Rough figures, taken from calculations and perturbed at random

With approximate DFT-HSE06, we obtain for the N–Sr complex (N_O–Sr_Hf) in baddeleyite-type HfO2 (remark: the host may rearrange around N_O(+3); the host may rearrange around Sr_Hf(0)) an Eb ((N_O–Sr_Hf)^••• formed from N_O^••• + Sr_Hf^×, positive means attraction) of 2.45 eV.